Surrogate-model predictions

Task: estimate the surrogate HSE06 result for the nearest-neighbour configuration of an extra Co atom between lattice sites and B at a site normally held by Ga in wurtzite GaN (P63mc) (remark: shallow levels aren't counted).
Answer: transition level above valence band (+3/+2) 0.55 eV

Task: estimate the ML-estimated HSE06 result for a nearest-neighbor pair of tungsten in place of one zirconium atom and calcium replacing a zirconium atom in monoclinic ZrO2 (P21/c) (remark: shallow levels aren't counted).
Answer: thermodynamic charge transition level (+3/+2) from the valence band 0.21 eV

Task: estimate the ML-estimated HSE06 result for As substituting for Si with one Ga atom in place of a host Si atom as its nearest neighbour in beta-Si3N4 (remark: shallow levels aren't counted).
Answer: transition level above valence band (-2/-4) 5.71 eV

Q: What does ML-estimated HSE06 give for the 1NN complex of one Ag atom in place of a host C atom with F substituting for C in 4H-SiC (remark: shallow levels aren't counted)?
A: The transition level above valence band (+2/+1) is 0.92 eV.

Task: estimate the ML-HSE06 result for the first-neighbour pair formed by one Mo atom in place of a host Hf atom and an empty O lattice site in monoclinic HfO2 (P21/c) (remark: shallow levels aren't counted).
Answer: ε(+4/+3) referenced to the valence band edge 1.99 eV

Task: estimate the ML-estimated HSE06 result for Fe on Al's site next to Y on Al's site in alpha-Al2O3 (R-3c) (remark: shallow levels aren't counted).
Answer: +1/0 ionization level above the VBM 1.27 eV

Task: estimate the ML-HSE06 result for a complex of Pd substituting for Si and a F_i interstitial in silicon (remark: shallow levels aren't counted).
Answer: 0/-1 thermodynamic level (from VBM) 0.87 eV

Q: What does ML-HSE06 give for K on the Hf site next to substitutional N on the O sublattice in zircon-type HfSiO4 (remark: shallow levels aren't counted)?
A: The ε(0/-1) − E_V is 2.27 eV.

Q: What does ML-estimated HSE06 give for Se occupying one O site as a nearest neighbour of Al at a site normally held by Hf in HfZrO4 (Pc) (an ordered alloy) (remark: shallow levels aren't counted)?
A: The thermodynamic charge transition level (+5/+3) from the valence band is 1.25 eV.

Task: estimate the estimated HSE06 result for the Cd_Ge-N_O complex in quartz-type GeO2 (remark: shallow levels aren't counted).
Answer: transition level above valence band (-1/-2) 3.79 eV

Q: What does ML-estimated HSE06 give for an Ag_Si substitution next to Zn in place of one Si atom in alpha-quartz SiO2 (remark: shallow levels aren't counted)?
A: The transition level above valence band (+1/0) is 0.66 eV.

Q: What does ML-estimated HSE06 give for substitutional I on the O sublattice paired with a Nb atom occupying an In site in bixbyite In2O3 (remark: shallow levels aren't counted)?
A: The +5/+3 level, VBM-referenced is 0.23 eV.